Crystal  Method  Remark  Result
Ga₀.₆₈₇₅Al₀.₃₁₂₅Sb/In₀.₄₃₇₅Ga₀.₅₆₂₅As₀.₈₁₂₅P₀.₁₈₇₅ heterojunction (substrate: GaAs(110))  ML-HSE06 + SOC  this method failed a lab check  VBO (Al₀.₃₁₂₅Ga₀.₆₈₇₅Sb − In₀.₄₃₇₅Ga₀.₅₆₂₅As₀.₈₁₂₅P₀.₁₈₇₅) 0.9 eV
AlSb/In₀.₁₈₇₅Al₀.₃₇₅Ga₀.₄₃₇₅Sb heterojunction (substrate: GaAs(001))  ML-HSE06 + SOC  this method failed a lab check  VBO (AlSb − In₀.₁₈₇₅Al₀.₃₇₅Ga₀.₄₃₇₅Sb) -0.4 eV
InAs0.9375Sb0.0625/In0.75Al0.125Ga0.125As0.75Sb0.25 on InAs(001)  ML-HSE06 + SOC  this method failed a lab check  VBO (InAs₀.₉₃₇₅Sb₀.₀₆₂₅ − In₀.₇₅Al₀.₁₂₅Ga₀.₁₂₅As₀.₇₅Sb₀.₂₅) -0.1 eV
Al₀.₁₂₅Ga₀.₈₇₅As₀.₅₆₂₅Sb₀.₄₃₇₅/Al₀.₇₅In₀.₂₅As heterojunction (substrate: InP(110))  ML-HSE06 + SOC  this method failed a lab check  VBO (Al₀.₁₂₅Ga₀.₈₇₅As₀.₅₆₂₅Sb₀.₄₃₇₅ − In₀.₂₅Al₀.₇₅As) 0.7 eV